# Output of a DFT surrogate for known or invented materials

We ran ML-r2SCAN+rVV10 on Cu3Al(021) on a BaNbO3(100) substrate (remark: this method failed a lab check) and found that its work of separation is 1.71 J/m².
When ZnWO4(010) on a GeSe(001) substrate is calculated with ML-r2SCAN+rVV10 (remark: this method failed a lab check), the work of separation is 0.36 J/m².
When Mn2Au(001) on a MgB7(001) substrate is calculated with ML-r2SCAN+rVV10 (remark: this method failed a lab check), the work of separation is 2.89 J/m².
When cubic La2O3(110) on a WB2(0001) substrate is calculated with ML-r2SCAN+rVV10 (remark: this method failed a lab check), the work of separation is 1.89 J/m².
We ran ML-r2SCAN+rVV10 on Fm-3m YH2(111) on P-4m2 AlInAs2(112) [zincblende (110)] (remark: this method failed a lab check) and found that its work of separation is 1.26 J/m².
We ran ML-r2SCAN+rVV10 on P-6m2 WN(0001) on Pm-3n Mo3Ge(110) (remark: this method failed a lab check) and found that its work of separation is 6.33 J/m².
We ran ML-r2SCAN+rVV10 on Lu2Sn2O7(110) on a SrO(100) substrate (remark: this method failed a lab check) and found that its work of separation is 1.06 J/m².
When PtSn(10-10) on a BaSrTi2O6(110) [perovskite (100)] substrate is calculated with ML-r2SCAN+rVV10 (remark: this method failed a lab check), the work of separation is 0.86 J/m².